Compound  Symmetry  Case  Functional  Remark  Result
Cu3La5Pd2Si9Zn2  Cmmm, #65  -  ML-r2SCAN  -  predicted band-gap energy 0.00 eV
MnO4Y2  I4/mmm, #139  (107) surface, from the bulk band edges  ML-HSE06  -  ionisation energy 4.52 eV
P-3m1 Rb2PtC2(11-20) on Cmcm CaPtO3(110)  -  -  ML-r2SCAN+rVV10 with HSE06 band edges  -  valence band offset Ev(film) − Ev(substrate) 0.62 eV
junction between Cd0.6875Hg0.3125S and Ga0.3125In0.6875P (substrate: In0.375Al0.625As(001))  -  -  ML-HSE06 + SOC  this method failed a lab check  valence band offset Ev(first layer) − Ev(second layer) -0.65 eV
As2CW4  Pbam, #55  -  ML-r2SCAN  -  plasma frequency 3.67 eV
Cu7Fe4Nb7  Pbam, #55  migration of the Cu vacancy, path: the easiest  ML-r2SCAN on a learned potential's paths  -  barrier height for migration 0.84 eV
AlCrS6Sc2  R3, #146  -  ML-r2SCAN  without LO-TO splitting  highest phonon wavenumber at q = 0 (without LO–TO splitting) 373 cm-1
GeMoO24P6Ti2  R3, #146  -  ML-r2SCAN+U  -  shear modulus 48.9 GPa
O2Sr7Ti3  Cmmm, #65  -  ML-PBEsol  -  incompressibility 32.3 GPa
a-TeO2–SiO2–Al2O3 (80.6 mol% TeO2, 14.7 mol% SiO2, 4.7 mol% Al2O3)  -  -  ML-r2SCAN+rVV10  a learned potential made the glass  energy of formation -1.49 eV per atom
Ca3Pd9B2As  P-3m1  -  ML-r2SCAN  -  shear modulus 35.2 GPa
Hf2O12PVW  P-1, #2  -  ML-r2SCAN  without LO-TO splitting  highest phonon wavenumber at q = 0 (without LO–TO splitting) 1121 cm-1
MoTi/a-HfSiO4 interface  -  -  ML-r2SCAN  a learned potential made the glass; this method failed a lab check  effective metal work function 4.02 eV
Mg6TiW  P4/mmm, #123  (111) surface  ML-r2SCAN  -  surface energy γ 1.17 J/m²
junction between In0.75Al0.25As0.625Sb0.375 and GaP0.0625As0.9375 (substrate: MgS(001))  -  -  ML-HSE06 + SOC  this method failed a lab check  conduction band offset Ec(second layer) − Ec(first layer) 0.22 eV
junction between Hg0.125Zn0.6875Cd0.1875S and Mg0.5Zn0.5Se (substrate: ZnSe0.5Te0.5(001))  -  -  ML-HSE06 + SOC  this method failed a lab check  conduction band offset Ec(second layer) − Ec(first layer) 0.59 eV
amorphous Fe42Hf34Al24 oxide  -  -  ML-r2SCAN with HSE06's shift  a learned potential made the glass; this method failed a lab check  predicted Tauc bandgap Eg 4.26 eV
a-HfO2–ZnO (87 mol% HfO2, 13 mol% ZnO)  -  -  ML-r2SCAN with HSE06's shift  a learned potential made the glass; this method failed a lab check  predicted Tauc bandgap Eg 5.33 eV
AlGe2N3  Cc, #9  -  ML-evGW0  -  predicted band-gap energy 3.28 eV
amorphous Nb9Ge3Te88  -  -  ML-r2SCAN+rVV10  a learned potential made the glass  energy of formation 0.02 eV per atom
Pd2AmO2(VO4)2  C2/m  -  ML-r2SCAN  -  average electron effective mass 4.6 m₀
amorphous Si66Al22B12 oxynitride with 8% N  -  -  ML-r2SCAN+rVV10  a learned potential made the glass  elastic modulus (E) 78 GPa
P63/mmc Hf(10-11) on Pm-3m RbCaF3(100), fit 3  -  -  ML-r2SCAN+rVV10 with HSE06 band edges  this method failed a lab check  n-type Schottky barrier 1.62 eV
K4O5Sb  I4/m, #87  -  ML-PBEsol  -  incompressibility 39.3 GPa
O2Si  Pa-3, #205  (221) surface, from the bulk band edges  ML-r2SCAN  -  ionisation energy 8.15 eV
Co2FeLiPd2Sn3Tl  P4/mmm, #123  -  ML-r2SCAN  -  formation energy -0.11 eV per atom
Fe(110) on TeO2(100) (paratellurite structure)  -  -  ML-r2SCAN+rVV10  this method failed a lab check  ideal work of separation 2.28 J/m²
GaLi3N2  P21/c, #14  O_N  ML-r2SCAN with HSE06 band edges  further charges may be stable  (1−/0) thermodynamic transition level above the valence band edge 3.19 eV
Co2FeLa2  C2/m, #12  (131) surface  ML-r2SCAN  -  electron work function 2.96 eV
Si2Ti  P6422, #181  Si–Ti antisite pair, charge: 0  ML-r2SCAN  -  total energy change on exchanging the positions of two nearby atoms 3.98 eV
BiLaO6Sr2  R-3, #148  -  ML-r2SCAN  -  ε∞ (r2SCAN) 4.17
AgMg(110) on MoO2(010) (tugarinovite structure)  -  -  ML-r2SCAN+rVV10  this method failed a lab check  ideal work of separation 1.58 J/m²